compound; symmetry; case; theory; lattice thermal conductivity at a grain size of 100 nm [W/m-K]
rhombohedral Cd4SeTe3; R3m; for T = 300 K; ML-DFT (r2SCAN); 1.8